Estimates, from a fitted model

Columns: ML-estimated out-of-plane lattice constant [angstroms]; ML-estimated formation enthalpy per atom [eV/atom]; ML-estimated room-temperature thermal conductivity [W/(m K)]; ML-estimated Debye temperature [kelvins]
Tl3K21S12O16 (R-3c) is 11.88 -1.51 0.84 238
Cu9Mn3Eu2As7 (P-6) is 4.267 -0.40 3.46 243
Bi2Pr (P4/nmm) is 8.00 -0.80 10.7 157
SrNd2Sc2O7 (P42/mnm) is 10.48 -3.76 2.22 497
Rb4Sn2Cu7 (R-3m) is 23.71 -0.07 16.9 169
PrPbO3 (P63/mmc) is 12.30 -2.43 1.60 306
Mo6YbSi6 (P6/mmm) is 6.43 -0.48 10.5 512
Mn3K2OF12 (R-3m) is 13.66 -2.62 1.41 296
rhombohedral pyrochlore Zn2La3Sb3O14 is 17.05 -2.54 2.56 437
Ti5.016Ge0.04Si2.624Al0.32 (P63/mcm) is 5.41 -0.75 9.8 563
Al6HoO6 (P6/mmm) is 11.48 -2.81 9.5 602
Cu2VSrO6 (R-3m) is 11.70 -1.97 1.96 362
ScRh0.8S0.2Ge (P-62m) is 3.997 -1.07 6.4 362
W3SrZnO8 (P63mc) is 10.95 -2.27 3.27 399
Cu2Zn0.81Mg0.19SnS4 (I-4) is 10.98 -0.62 3.25 307
Hf2SO (P63/mmc) is 8.87 -2.13 10.7 337